Properties predicted by machine learning for real and hypothetical materials:

compound; method; work of adhesion W_adh for rigid separation [J/m^2]
single-layer SnO supported on MoSi2(110); ML-r2SCAN+rVV10; 1.3
monolayer PtTe2 on NbN(100); ML-r2SCAN+rVV10; 1.3
single-layer PtS2 supported on ZrC(100); ML-r2SCAN+rVV10; 0.8
monolayer SnSe on Cr(110); ML-r2SCAN+rVV10; 4.1
monolayer h-BN on Fe(100); ML-r2SCAN+rVV10; 0.8
single-layer GeSe supported on As(01-12); ML-r2SCAN+rVV10; 0.4
single-layer PtSe2 supported on NiSi2(111); ML-r2SCAN+rVV10; 0.7
single-layer MoSi2N4 supported on TiC(100); ML-r2SCAN+rVV10; 0.4
single-layer HfSe2 supported on In(101); ML-r2SCAN+rVV10; 0.5
single-layer PdSe2 supported on Mo(110); ML-r2SCAN+rVV10; 4.6
monolayer HfS2 on Co(0001); ML-r2SCAN+rVV10; 1.2
single-layer ZrS3 supported on Cd(10-10); ML-r2SCAN+rVV10; 0.4
single-layer PbI2 supported on HfSiS; ML-r2SCAN+rVV10; 0.2
single-layer HfSe2 supported on Ta2Se; ML-r2SCAN+rVV10; 0.4
single-layer Sb2Te3 supported on TaN(100); ML-r2SCAN+rVV10; 1.9
single-layer GaS supported on Hf(10-10); ML-r2SCAN+rVV10; 6.1
single-layer SnS2 supported on Cu(100); ML-r2SCAN+rVV10; 3.9
single-layer Bi2Te3 supported on Pt(100); ML-r2SCAN+rVV10; 2.5
single-layer MoTe2 supported on Sc(0001); ML-r2SCAN+rVV10; 1.6
single-layer WS2 supported on TaC(100); ML-r2SCAN+rVV10; 0.6
monolayer MoSSe (S side down) on VTe2; ML-r2SCAN+rVV10; 0.3
monolayer SnO on CoSi2(110); ML-r2SCAN+rVV10; 1.4
single-layer WSSe (Se side down) supported on Zn(10-10); ML-r2SCAN+rVV10; 0.4
single-layer WSSe (Se side down) supported on Mo(111); ML-r2SCAN+rVV10; 1.2